# Values estimated by a neural network for materials that may not exist (not simulated directly)

## Cu2Pt6Zn [No. 136]
ML-r²SCAN results
formation energy: -0.22 eV per atom